ML estimates for materials that may not exist (not simulated directly).

HgIn4Se3 (P2/c), (111) surface by ML-r2SCAN => vacuum work function 4.15 eV
a-Al0.6Y0.4O1.5/GaAs interface by ML-r²SCAN with hybrid band edges (remark: a learned potential made the glass; this method failed a lab check) => conduction band offset (insulator minus the semiconductor) 2.12 eV